Machine-learning estimates, not calculations

We ran ML-r²SCAN+rVV10 on CaS(100) on top of MgB₉N(0001) and found that its work of separation per unit area is 0.62 J/m².
We ran ML-r²SCAN+rVV10 on CaP(101̄0) on top of ThO₂(110) and found that its work of separation per unit area is 1.16 J/m².
When NbIr(101) on top of NiAl(110) is calculated with ML-r²SCAN+rVV10, the work of separation per unit area is 3.92 J/m².
When Ta₂B(101) on top of TaIr₃(100) is calculated with ML-r²SCAN+rVV10, the work of separation per unit area is 5.65 J/m².